Machine-learning estimates, not calculations

Pm-3m Ba3SnO(111) on P4/nmm BiOI(001); ML-r²SCAN+rVV10 (remark: this method failed a lab check: work of separation); work of separation 0.8 J/m^2